Surrogate-model predictions

ML-DFT-r2SCAN predicts that migration of the Mn_{Si}–V_{Si} pair in 4H-carborundum (charge state 0) has a migration barrier of 4.74 eV. estimated DFT-r2SCAN predicts that La migration by the interstitial mechanism in CaF2 (Fm-3m) (fluorite-type, charge +3) has a migration barrier of 3.08 eV. ML-estimated DFT-r2SCAN gives Zn diffusing interstitially in zircon-type ZrSiO4 (charge state 0) a migration barrier of 0.36 eV. surrogate DFT-r2SCAN gives migration of the Mn_{Ge}–V_{Ge} pair in rutile germanium oxide (charge state -4) a migration barrier of 2.72 eV. ML-estimated DFT-r2SCAN gives Mn diffusing interstitially in rhombohedral lithium metatantalate (charge state 0) a migration barrier of 0.85 eV. surrogate DFT-r2SCAN predicts that migration of the W_{Ga}–V_{Ga} pair in β-gallia (charge state -2) has a migration barrier of 2.89 eV. surrogate DFT-r2SCAN predicts that Ni diffusing interstitially in ZnO (zinc monoxide) (charge state +3) has a migration barrier of 0.85 eV. surrogate DFT-HSE06 predicts that migration of the Ca_{Ga}–V_{Ga} pair in GaSb (gallium(III) antimonide) (charge state -4) has a migration barrier of 2.21 eV. estimated DFT-r2SCAN predicts that W diffusing interstitially in corundum aluminium oxide (charge state +6) has a migration barrier of 4.97 eV. surrogate DFT-r2SCAN predicts that vanadium diffusing interstitially in zircon-type hafnium(IV) silicate (charge state +5) has a migration barrier of 1.13 eV. estimated DFT-r2SCAN gives Sb migration by the interstitial mechanism in C (Fd-3m) (diamond-cubic, charge +3) a migration barrier of 5.42 eV. estimated DFT-HSE06 predicts that Fe diffusing interstitially in monoclinic zirconium oxide (charge state +1) has a migration barrier of 2.71 eV. estimated DFT-r2SCAN predicts that Se migration by the interstitial mechanism in Ge (Fd-3m) (diamond-cubic, charge -2) has a migration barrier of 1.06 eV. ML-predicted DFT-r2SCAN predicts that migration of the Zr_{B}–V_{B} pair in zincblende boron monoarsenide (charge state 0) has a migration barrier of 3.98 eV. surrogate DFT-r2SCAN gives Si diffusing interstitially in cuprite dicopper oxide (charge state +4) a migration barrier of 1.08 eV. ML-estimated DFT-HSE06 predicts that Ag diffusing interstitially in GaN (gallium mononitride) (charge state +1) has a migration barrier of 0.82 eV.